ML-r2SCAN+rVV10 predicts that RbAgSiBi2 [P-3m1] has a volume of 32.9 Å³ per atom.